Note: every value here is a machine-learned estimate of the named method's result; none was calculated or measured. Some random noise has been added.

Method: ML-predicted r2SCAN; property: interfacial segregation energy; structure: interstitial Zn at the Os/Si(001) interface (remark: an idealized interface); value: about -2.0 eV.
Property: segregation energy (dopant energy at the best interface site minus that inside the semiconductor); system: the Nb interstitial at the interface of Si(111) with an overlayer of PdGe (remark: an idealized interface); ML-predicted r2SCAN value: about -1.53 eV.
ML-predicted r2SCAN predicts the segregation energy (negative when the best interface site is more stable than a site inside the semiconductor) for Pd at an interstitial site at the boundary between Ge(001) and a film of Rh (remark: an idealized interface) to be about -1.5 eV.
According to ML-predicted r2SCAN, the segregation energy per atom (most stable interface position minus a position inside the semiconductor) for interstitial Li at the buried interface of NbRh3 (relaxed from COD 1539040)-covered Si(001) (remark: an idealized interface) equals -1.4 eV.
